Ni6In2ON [Fm-3m] by ML-r²SCAN → Im ε_inter at ħω = 0.5 eV 33.5
Ba6Sn2Ge [P-62m] by ML-r²SCAN → Im ε_inter at ħω = 0.5 eV 6.9
TaPb2N2 [P4/mbm] by ML-r²SCAN → Im ε_inter at ħω = 0.5 eV 21.4
Sc8Al2Rh3O10 [P4/mmm] by ML-r²SCAN → Im ε_inter at ħω = 0.5 eV 8.2
Sc12CoAs2P2Rh [Cmc21] by ML-r²SCAN → Im ε_inter at ħω = 0.5 eV 49
Ba5Ca4 [I4/mmm] by ML-r²SCAN → Im ε_inter at ħω = 0.5 eV 61
LaN2 [Cmcm] by ML-r²SCAN → Im ε_inter at ħω = 0.5 eV 14.7
ZrPt3P4 [P3m1] by ML-r²SCAN → Im ε_inter at ħω = 0.5 eV 28.3
TiLa2Al5 [I4/mmm] by ML-r²SCAN → Im ε_inter at ħω = 0.5 eV 50
W2Mn [I4/mmm] by ML-r²SCAN → Im ε_inter at ħω = 0.5 eV 59
Hf2Cu2Pt3Rh7 [P4/mmm] by ML-r²SCAN → Im ε_inter at ħω = 0.5 eV 111
Y16Si3SnN12 [R3m] by ML-r²SCAN → Im ε_inter at ħω = 0.5 eV 25.6